Machine-learning estimates for real and hypothetical materials (not simulated directly):

Pnma Ca2Ge(100) on P21/m HfSe3(001)
functional: ML-r2SCAN+rVV10 with HSE06 band edges
E_v(Ca2Ge) - E_v(HfSe3): 0.56 eV

Fd-3m Ge(110) on Pm-3m KMgH3(110)
functional: ML-r2SCAN+rVV10 with HSE06 band edges
E_v(Ge) - E_v(KMgH3): 3.06 eV

disilicon dinitride oxide (110) grown on lithium fluoride (100)
functional: ML-r2SCAN+rVV10 with HSE06 band edges
E_v(Si2N2O) - E_v(LiF): 3.81 eV

R-3m NaScO2(0001) on Pmn21 Cu2CdGeS4(010)
functional: ML-r2SCAN+rVV10 with HSE06 band edges
E_v(NaScO2) - E_v(Cu2CdGeS4): 0.99 eV

I-42m Cu2CdGeTe4(110) on P42/mmc PtS(100)
functional: ML-r2SCAN+rVV10 with HSE06 band edges
E_v(Cu2CdGeTe4) - E_v(PtS): 0.32 eV

Bi2MoO6 (100) grown on boron (10-11)
functional: ML-r2SCAN+rVV10 with HSE06 band edges
E_v(Bi2MoO6) - E_v(B): -2.70 eV

neodymium diselenide (100) grown on silicon (100), fit 2
functional: ML-r2SCAN+rVV10 with HSE06 band edges
remark: 4f levels left out
E_v(NdSe2) - E_v(Si): -0.06 eV

praseodymium oxysulfide (0001) grown on cubic germanium telluride (110)
functional: ML-r2SCAN+rVV10 with HSE06 band edges
remark: 4f levels left out
E_v(Pr2O2S) - E_v(GeTe): -2.24 eV